Machine-learning estimates, not calculations

cementite-type Cr3C(011) deposited on orthorhombic ScSi(111) by ML-estimated r2SCAN+rVV10 → work of interfacial separation 3.9 J m-2
monoclinic NbAs2(20-1) deposited on β-Mn-type Mo3Al2C(100) by ML-estimated r2SCAN+rVV10 → work of interfacial separation 2.8 J m-2
rhombohedral MgPdF6(01-12) deposited on ilmenite-type CaSnO3(0001) by ML-estimated r2SCAN+rVV10 → work of interfacial separation 0.8 J m-2
Ni(001) on a LaOCl(001) substrate by ML-estimated r2SCAN+rVV10 (remark: this method failed a lab check: a work of adhesion's change between two substrates) → work of separation (WoS) 0.8 J m-2